Estimates for ideal, clean interfaces

At the estimated r²SCAN+rVV10 level, Ag(001)/ZnTiO$_3$(10$\bar{1}$4) (remark: this method failed a lab check: a work of adhesion's change between two substrates) shows a work of separation of 0.8 J/m². According to estimated r²SCAN+rVV10, hexagonal ZrB$_2$(10$\bar{1}$1) grown on orthorhombic V$_6$Si$_5$(010) has a work of separation of 3.9 J/m². At the estimated r²SCAN+rVV10 level, cubic RbF(100) grown on orthorhombic La$_2$TiO$_5$(100) shows a work of separation of 0.8 J/m². According to estimated r²SCAN+rVV10, L12 VIr$_3$(100) grown on cubic CdSe(100) (remark: this method failed a lab check: work of separation) has a work of separation of 2.9 J/m². At the estimated r²SCAN+rVV10 level, cubic YSe(100) grown on tetragonal Zr$_3$Te(110) shows a work of separation of 1.8 J/m². At the estimated r²SCAN+rVV10 level, cubic TaN(100) grown on γ-AgI(110) (remark: this method failed a lab check: work of separation) shows a work of separation of 0.8 J/m². According to estimated r²SCAN+rVV10, cubic Fe(111) grown on tetragonal ThOTe(001) (remark: this method failed a lab check: work of separation) has a work of separation of 1.1 J/m². According to estimated r²SCAN+rVV10, ferroelectric orthorhombic ZrO$_2$(100) grown on perovskite GdGaO$_3$(100) has a work of separation of 2.2 J/m². According to estimated r²SCAN+rVV10, monoclinic MoO$_2$(10$\bar{1}$) grown on chalcopyrite CuInTe$_2$(110) (remark: this method failed a lab check: work of separation) has a work of separation of 0.5 J/m². According to estimated r²SCAN+rVV10, Fm-3m ZrO2(111) on I4/mmm PbF4(001) has a work of separation of 0.7 J/m². According to estimated r²SCAN+rVV10, bcc W(110) grown on cubic LaMg(100) has a work of separation of 2.7 J/m². According to estimated r²SCAN+rVV10, tetragonal Mo$_3$B$_2$(110) grown on cubic HfW$_2$(110) has a work of separation of 6.2 J/m². According to estimated r²SCAN+rVV10, orthorhombic Zr$_3$AlN(001) grown on cubic ScPd$_3$(111) has a work of separation of 3.4 J/m². At the estimated r²SCAN+rVV10 level, Au(001) on SrVO3(110) (cubic perovskite structure) (remark: this method has passed no lab check, and failed one on pairs that react) shows a work of separation of 0.9 J/m². At the estimated r²SCAN+rVV10 level, cubic TaC(100) grown on cubic LaTe(100) shows a work of separation of 1.4 J/m². According to estimated r²SCAN+rVV10, I41md TaP(101) on Pnma LaYO3(100) (remark: this method failed a lab check: work of separation) has a work of separation of 2.1 J/m².